Task: estimate the ML-r2SCAN meta-GGA result for Zr2IrSi2 (P4/mbm).
Answer: bare conduction-electron plasma energy Ep 2.37 eV

Q: What does ML-r2SCAN meta-GGA give for AlFe3Ca2 (R-3m)?
A: The Poisson's coefficient ν is 0.228.

Q: What does ML-r2SCAN meta-GGA give for CuIrLu (Imma)?
A: The ε2 at 5 eV excluding the intraband (Drude) term is 6.76.

Task: estimate the ML-r2SCAN meta-GGA result for Ir3Cu2Sc9 (P-4m2).
Answer: product of electrical resistivity ρ and carrier mean free path λ 30.5 ×10⁻¹⁶ Ω m²

Task: estimate the ML-r2SCAN meta-GGA result for Np3AgK4O12 (P-43m).
Answer: density-of-states mass md* for holes 21.2 m_e

Task: estimate the ML-r2SCAN meta-GGA result for In7Pt2Pu (I4/mmm).
Answer: reflectivity for light of wavelength 450 nm 57.9 %

Q: What does ML-r2SCAN+rVV10 give for HgIn2Te4 (I-4) (at 300 K)?
A: The percentage contribution of four-phonon processes to the scattering of heat-carrying phonons is 16.0.

Task: estimate the ML-r2SCAN+U result for CoAcRbO4 (P2_1/m) (temperature: 300 K).
Answer: phonon thermal conductivity κph in grains of size 100 nm 1.23 W/mK

Task: estimate the ML-r2SCAN meta-GGA result for Nb3VMn2 (P4/mmm).
Answer: ε2 at 3 eV excluding the intraband (Drude) term 25.1

Task: estimate the ML-r2SCAN meta-GGA result for Sn4AuCa3 (Pmmn).
Answer: r.m.s. Fermi speed 5.57 ×10⁵ m/s

Q: What does ML-r2SCAN+rVV10 give for RhNbSe2S2 (Pm)?
A: The energy difference between the first and second conduction bands is 0.15 eV.

Q: What does ML-r2SCAN+rVV10 give for Ga2NdS4 (R-3m)?
A: The D(EF) is 0.303 per eV per atom.